| compound | space group | method | remark | highest zone-center phonon frequency [cm⁻¹] |
|---|---|---|---|---|
| wurtzite-derived MoZn3N4 | - | ML-r²SCANh | without LO-TO splitting | 882 |
| strontium barium molybdenum oxide (SrBa2MoO6) | R3 | ML-HSE06 | without LO-TO splitting | 790 |
| sodium copper fluoride (NaCu3F8) | P-1 | ML-r2SCAN | without LO-TO splitting | 559 |
| InNa8C7N4O8 | P21/c | ML-r²SCAN+rVV10 | without LO-TO splitting | 1974 |